Neural-network predictions for materials that may not exist

Within ML-DFT-r2SCAN, Y4TeS2 (space group Cmcm, orthorhombic) is found to have an interband ε2 (1.5 eV) of 17.6.

NiCu2Au5 (space group Pbam, orthorhombic) was studied in ML-DFT-r2SCAN, where its interband ε2 (1.5 eV) equals 19.1.

Mg8RuNi2 (space group C2/m, monoclinic) was studied in ML-DFT-r2SCAN, where its interband ε2 (1.5 eV) equals 23.1.

Within ML-DFT-r2SCAN, LaWIr2Pd (space group I-4m2, tetragonal) is found to have an interband ε2 (1.5 eV) of 25.0.